Surrogate-model predictions

monoclinic HfO2 in P21/c, complex of substitutional In on the Hf site and Fe substituting for Hf at nearest-neighbour separation / surrogate HSE06 (remark: shallow levels aren't counted) / transition level above valence band (+1/0) 0.55 eV
4H-SiC in P63mc, Ni in place of one C atom paired with P substituting for C / ML-HSE06 (remark: shallow levels aren't counted) / +3/+2 level relative to the VBM 0.14 eV